Estimates, from a fitted model

Columns: ML-estimated formation energy [eV per atom]; ML-estimated melting temperature [K]; ML-estimated average volume per atom [Å³/atom]
InTe$_2$: -0.30 879 32.6
OTl: -0.78 970 17.60
cubic Cl$_6$Cs$_2$NdRb (Fm-3m): -2.5 1120 37.4
O$_5$OsTm$_2$: -2.9 2135 12.57
RuSi$_2$: -0.50 1839 13.81
Sr2Ti0.24Ru0.76O4: -2.6 1840 13.71
Gd$_3$Pt: -0.72 1523 27.6
K$_3$O: -0.9 703 41.6
Cl$_2$Ge: -0.9 415 26.0
AsF$_4$Li: -2.5 420 14.10
Ti$_{0.95}$Ta$_{0.05}$O$_2$: -3.3 2036 10.80
Zr3As: -0.8 2037 20.6
GaO$_3$Sm: -3.1 2025 11.34
C$_2$Ca$_2$O$_4$: -2.3 1392 13.57
Nb$_6$O$_{19}$Rb$_8$: -2.6 1235 18.38
BaP$_6$: -0.48 1050 23.8
Cl$_{11}$Cs$_3$MnNa$_2$Ni: -1.8 719 27.6
IrO$_5$Re: -1.2 1169 13.12
Ga$_5$Ta$_2$: -0.22 1474 16.30
Cs$_4$Sb$_6$: -0.46 839 45.7
AuZr: -0.59 1896 19.63
Ca$_{15}$Co$_4$InIr$_3$: -0.22 952 28.1
Rb2Sn7Cl16: -1.3 545 28.6
rhombohedral RbTe$_2$Tl (R-3m): -0.62 817 37.4
Cd$_2$Cu$_2$Pd$_2$Sn: -0.32 1062 16.12
Li$_2$Pb: -0.36 854 19.32
Al$_3$Dy: -0.45 1617 19.27
La$_2$N: -1.1 1772 24.4
Al$_{0.02}$In$_{0.98}$P: -0.36 1272 25.3
CaZn$_{12}$: -0.17 958 16.08
Cs$_{0.03}$Mg$_{0.97}$S: -1.7 2021 18.53
BNbNi$_2$: -0.46 1719 11.00